crystal; space group; theory; effective mass of the hole polaron [m_e]
C26H46Si2; P-1; ML-DFT (r2SCAN); 9.0
KSrBr₃; Pm3̄m; ML-r2SCAN+rVV10 and r2SCAN; 5.8
Rb₂Ca₃Cu₂Se₂S₁₀; C2/m; ML-r2SCAN+rVV10 and r2SCAN; 3.64
CeAgTeS; R-3m; ML-DFT (r2SCAN); 5.5